compound & space group & system & functional & remark & result \\
\hline
CaZnO2 & Pnma & - & ML-G0W0 from HSE06 with spin-orbit coupling & - & predicted electronic band gap 4.8 eV \\
Hf2Sc4Ti7Cu & R-3m & - & ML-r2SCAN meta-GGA & - & G-modulus 40 GPa \\
Cu2CoSiS4 & I-42m & - & ML-r2SCAN+rVV10 & - & bulk modulus B 93 GPa \\
Zr6Pd16Al7 & Fm-3m & neutral Al monovacancy, Al-rich regime & ML-r2SCAN meta-GGA & - & defect formation energy 2.7 eV \\
K3GaF6 & P21/c & native F interstitial & ML-r2SCAN with HSE06 band edges & further charges may be stable & ε(1+/0) − Ev 1.0 eV \\
SrMgTiSe4 & P4/nbm & - & ML-r2SCAN+rVV10 & - & predicted electronic band gap 1.7 eV \\
InN(11-20)/Zr5Al3C(10-10) interface & - & - & ML-r2SCAN+rVV10 & this method failed a lab check & separation work 3.1 J m⁻² \\
CuV2O6 & P3m1 & - & ML-r2SCAN meta-GGA & - & mean linear CTE at 300 K 8 ppm/°C \\
Cs4Zr4Tl4Te8Se3S & Pc & - & ML-r2SCAN meta-GGA & - & direction-averaged phonon thermal conductivity of the isotopically pure crystal at 300 K from the Boltzmann transport equation with r2SCAN 0.25 W/m-K \\
CdMnH2Cl8 & C2/m & - & ML-r2SCAN+U+rVV10 & - & average electron effective mass 5 m0 \\
SnSe & Cmcm & - & ML-r2SCAN+D4 & - & G-modulus 18 GPa \\
YMgGaTe4 & P21/m & - & ML-r2SCAN+rVV10 & - & bulk modulus B 34 GPa \\
Mg solute in Pt at 650 K & - & - & ML-r2SCAN meta-GGA & - & free energy of solute segregation to grain boundaries 0.0 eV \\
a-ZnO-Ga2O3-B2O3 (molar ratio 51.9:25.2:23) & - & - & ML-r2SCAN meta-GGA & a learned potential made the glass & DC dielectric constant 9 \\
Ta3Sn on a GaN(000-1) substrate & - & - & ML-r2SCAN meta-GGA & - & energy per unit interface area 0.4 J m⁻² \\
PbSnO3/LaGaO3 on a (001) SrHf0.5Ge0.5O3 substrate & - & - & an ML model of a dielectric-dependent hybrid + spin-orbit coupling & this method failed a lab check & VBM of the first layer relative to the second layer 0.6 eV \\
FeGa2Te4 & I-4 & - & ML-DD-r2SCANH with spin-orbit coupling & - & predicted electronic band gap 1.4 eV \\
H11C11S4N3 (001) surface & Pmna & - & ML-r2SCAN+rVV10 & - & specific surface energy 0.1 J m⁻² \\
triclinic CaGe2O5 & - & Ni-for-Ge substitution, at the chemical potential limit most favorable to the defect & ML-r2SCAN with HSE06 band edges & further charges may be stable & defect formation energy E^f for a mid-gap Fermi level 1.4 eV \\
a-Te53S23Ge15Se9 & - & - & ML-r2SCAN+rVV10 & a learned potential made the glass & density ρ 4.7 g/cm3 \\
TmTl(110)/CaCN2(01-12) stack & - & - & ML-r2SCAN+rVV10 with HSE06 band edges & this method failed a lab check; 4f levels left out & φBn 1.4 eV \\
Si2Se & Ama2 & - & ML-r2SCANh & - & formation enthalpy -0.2 eV/atom \\
a-Al2O3-SrO (molar ratio 50.4:49.6) & - & - & ML-r2SCAN+rVV10 & a learned potential made the glass & E_form -3.3 eV/atom \\
O5Mg4Pd & P4/mmm & - & ML-r2SCAN meta-GGA & - & predicted electronic band gap 0.0 eV \\
PbTiO3/YAl0.5Sc0.5O3 on a (001) La0.5Y0.5Ga0.25Sc0.75O3 substrate & - & - & an ML model of a dielectric-dependent hybrid + spin-orbit coupling & this method failed a lab check & VBM of the first layer relative to the second layer 1.2 eV \\
SnSb3OSe2Te2F & C2/m & - & ML-r2SCAN+rVV10 & - & bulk modulus B 31 GPa \\
Cr & Im-3m & dilute solid solution of sulfur & ML-r2SCAN meta-GGA & - & enthalpy of dissolution of the solute from its elemental form 1.3 eV \\
a-Se54S34As12 & - & - & ML-HSE06 hybrid DFT & a learned potential made the glass & predicted electronic band gap ignoring tail states 2.4 eV \\
RhPb2 on a Si(100) substrate, with interfacial Pt & - & - & ML-r2SCAN with HSE06 band edges & this method failed a lab check & φBn 0.7 eV \\
ZrTi2Mn9 (01-18) surface & R-3m & - & ML-r2SCAN meta-GGA & - & specific surface energy 2.0 J m⁻² \\
amorphous Si42S32Sb15In11 oxide & - & - & ML-r2SCAN+rVV10 & a learned potential made the glass & density ρ 3.4 g/cm3 \\
WP2(111)/Mo3Te4(10-11) interface, fit 4 & - & - & ML-r2SCAN+rVV10 & this method failed a lab check & separation work 1.1 J m⁻² \\